Estimates from a network trained on simulations for possibly hypothetical materials

amorphous Al71Si25Sc4 oxide; ML-r²SCAN (remark: a learned potential made the glass); estimated Eg (with band tails): 4.34 eV
Zr₃ZnO(110) surface in Cmcm; ML-r²SCAN; E_vac − EF: 3.49 eV
ZrMn₃Ga₂Co in I4/mmm; ML-r²SCAN; estimated energy gap: 0.00 eV
GaScV₂O₈(101̄2) surface in P3̄m1, from the bulk band edges; ML-r²SCAN; ionization potential: 8.23 eV